Surrogate-model predictions

* anatase TiO2, Ge_Ti-N_O pair: estimated HSE06 (remark: shallow levels aren't counted) thermodynamic charge transition level (+7/+5) from the valence band 1.3 eV
* θ-Al2O3, Hf atom occupying an Al site next to substitutional Te on the O sublattice: ML-estimated HSE06 (remark: shallow levels aren't counted) energy of the +2/+1 transition above the valence band top 1.3 eV
* β-Ga2O3, N on O's site next to P on Ga's site: ML-predicted HSE06 (remark: shallow levels aren't counted) ε(+2/+1) − E_V 1.05 eV
* monoclinic ZrO2, nearest-neighbor pair of Sr on the Zr site and I substituting for O: ML-HSE06 binding energy, neutral complex from neutral partners 4.51 eV
* h-BN (P63/mmc), nearest-neighbour pair of C substituting for B and the Ca-on-B substitution: ML-HSE06 stabilization energy of the pair in C_B(+1) + Ca_B(-1) → C_B–Ca_B(0) 2.01 eV
* monoclinic HfO2 (P21/c), vacancy of O next to interstitial Li: ML-HSE06 (remark: shallow levels aren't counted) (+1/0) level measured from the valence band maximum 4.76 eV
* Hf0.5Zr0.5O2 in hafnia's polar orthorhombic form, with Hf and Zr in alternate (001) planes, Cd on Hf's site next to Sr on Zr's site: ML-HSE06 (remark: shallow levels aren't counted) 0/-1 level relative to the VBM 1.06 eV
* ZrSiO4 (I41/amd), one Mg atom in place of a host Zr atom adjacent to As substituting for O: surrogate HSE06 (remark: shallow levels aren't counted) transition level above valence band (+5/+3) 0.74 eV
* 3C-SiC, nearest-neighbor pair of Se in place of one Si atom and B in place of one C atom: ML-predicted HSE06 binding energy (attraction positive) for B_C(-1) + Se_Si(+2) → B_C–Se_Si(+1) 2.12 eV
* wurtzite GaN, Nb_Ga substitution next to interstitial Na: ML-HSE06 binding energy for Nb_Ga(+2) + Na_i(+1) → Nb_Ga–Na_i(+3) -0.79 eV
* ceria (CeO2) (Fm-3m), Cr interstitial and Fe on the Ce sublattice on neighbouring sites: ML-estimated HSE06 pair binding energy at total charge +2 1.69 eV
* rutile SnO2, copper on the tin site beside calcium replacing a tin atom: surrogate HSE06 (remark: shallow levels aren't counted) transition level above valence band (-3/-4) 2.55 eV
* α-quartz SiO2, 1NN complex of Cu occupying one Si site with Na on the Si sublattice: estimated HSE06 (remark: shallow levels aren't counted) ε(+1/0) referenced to the valence band edge 1.11 eV
* wurtzite BeO, F on the O site paired with La replacing a Be atom: estimated HSE06 (remark: shallow levels aren't counted) E(-3/-4) − E_VBM 9.49 eV
* diamond cubic Si, interstitial C next to interstitial Co: estimated HSE06 reaction energy gain for C_i(-1) + Co_i(+1) → C_i–Co_i(0) 1.48 eV
* zinc-blende InP, -1 state of N interstitial: ML-r2SCAN hopping barrier for long-range diffusion 1.52 eV
* InGaZnO4 (P2/m), Cd atom occupying an In site paired with a missing Ga atom, an ordered alloy: ML-HSE06 (remark: shallow levels aren't counted) 0/-1 level below the conduction band minimum 1.9 eV
* C (Fd-3m), K atom at an interstitial site paired with interstitial Na: ML-HSE06 energy lowering upon pairing, K_i(+1) + Na_i(+1) → K_i–Na_i(+2) -0.7 eV
* CuAu-type InGaAs2, Si_In substitution beside carbon substituting for indium, an ordered alloy: ML-predicted HSE06 stabilization energy of the pair in C_In(+1) + Si_In(+1) + e⁻ → C_In–Si_In(+1) -0.16 eV
* rhombohedral LaAlO3, Ni on La's site next to Zn on Al's site: ML-predicted HSE06 (remark: shallow levels aren't counted) transition level for +2/+1 relative to the VBM 0.42 eV
* bixbyite In2O3 (Ia-3), complex of a C_O substitution and a Ca_In substitution: estimated HSE06 neutral-state association energy 3.17 eV
* wurtzite AlN (P63mc), Ga-on-Al substitution immediately neighbouring interstitial H: ML-estimated HSE06 energy gain upon Ga_Al(0) + H_i(+1) → Ga_Al–H_i(+1) 0.16 eV
* beta-Si3N4, Ba at a site normally held by Si and B occupying one Si site side by side: ML-HSE06 binding energy (positive if they attract) (B_Si(-1) + Ba_Si(0) → B_Si–Ba_Si(-1)) 1.37 eV
* wurtzite ZnO, As_O-Mn_Zn complex: ML-estimated HSE06 (remark: shallow levels aren't counted) +2/+1 charge-state transition energy above the VBM 0.7 eV
* hafnon, HfSiO4, Sn atom occupying a Hf site next to a Ni interstitial: surrogate HSE06 binding energy (positive if they attract) (Fermi level at the conduction band's bottom) -0.23 eV